Approximate values from a learned model for known or invented materials (not first-principles results):

formula; symmetry; functional; estimated band gap E_g [eV]
Na3InAs2; Ibam; ML-HSE06 with spin-orbit coupling; 0.95